Calculated results with some random noise added

We ran approximate HSE06 on As on the N site next to Zn substituting for Ga in wurtzite GaN (remark: As_N–Zn_Ga can rearrange into a lower defect) and found that its neutral complex dissociation energy is 1.23 eV. When F on O's site next to S on O's site in monoclinic HfO2 is calculated with approximate HSE06 (remark: a level of F_O–S_O may be missing), the complex binding energy for total charge +1 is 0.33 eV. We ran approximate HSE06 on the S_Si substitutional defect next to Ni at an interstitial site in diamond cubic Si (Fd-3m) and found that its reaction energy gain for S_Si(+1) + Ni_i(0) → S_Si–Ni_i(+1) is 0.03 eV. When the 1NN complex of a vacant C site with substitutional N on the C site in 4H-SiC is calculated with approximate HSE06, the reaction energy gain for N_C(+1) + v_C(-1) → N_C–v_C(0) is 1.27 eV.